compound	functional	remark	effective workfunction Φ_eff [eV]
crystalline MoBaC2 electrode on Al2O3	ML-r2SCAN	a learned potential made the glass; this method failed a lab check	3.43
crystalline Ru3Ti on amorphous Al2O3	ML-r2SCAN	a learned potential made the glass; this method failed a lab check	4.49
In3Mn on amorphous ZrO2	ML-r2SCAN	a learned potential made the glass; this method failed a lab check	4.01
largely disordered BePd on amorphous ZrO2 with 2 O/nm² between them	ML-r2SCAN	a learned potential made the glass; this method failed a lab check	4.03
CoSn on amorphous HfO2	ML-r2SCAN	a learned potential made the glass; this method failed a lab check	4.35
largely disordered Cu3Zr on amorphous ZrO2	ML-r2SCAN	a learned potential made the glass; this method failed a lab check	3.71
crystalline RuTi electrode on Al2O3, with 4.5 O/nm² at the interface	ML-r2SCAN	a learned potential made the glass; this method failed a lab check	4.25
largely disordered Ru3Pb electrode on Al2O3, with 2 O/nm² at the interface	ML-r2SCAN	a learned potential made the glass; this method failed a lab check	4.90